Within ML-r²SCAN+D3, a-Si22Sb7Te11S60 (remark: a learned potential made the glass) is found to have an estimated gap without tail states of 2.08 eV. Within ML-r2SCAN, amorphous Mg69Si31 oxynitride with 23% N (remark: a learned potential made the glass) is found to have an estimated gap with tail states of 3.00 eV. the junction between In0.25Ga0.75As0.125P0.875 and AlxGa1−xP (x = 0.1875) (substrate: Ge(110)) was studied in ML-HSE06 + spin-orbit coupling (remark: this method failed a lab check), where its electron barrier from the first layer into the second equals -0.06 eV. largely disordered Zn3Nb in contact with a-Al2O3 was studied in ML-r2SCAN (remark: a learned potential made the glass), where its unrelaxed work of separation equals 1.84 J/m². Gold on the copper site in Ga3CuAs2Se2 [P-4m2, no. 115] (defect formation energy minimized over growth conditions) was studied in ML-r²SCAN with HSE06 band edges (remark: further charges may be stable), where its formation energy with Fermi level in mid gap equals 0.47 eV. BaK2Se2O8 [R-3m, no. 166] was studied in ML-r2SCAN, where its bulk modulus equals 42.4 GPa. Within ML-r²SCAN+rVV10, ordered Ba0.5Ca0.5S [P4/nmm, no. 129] (at T = 300 K) is found to have an isotopically pure lattice thermal conductivity of 4.9 W/(m K). Within ML-r2SCAN, AgYRaSe3 (130) [Cmcm, no. 63] is found to have an ionization energy of 4.39 eV.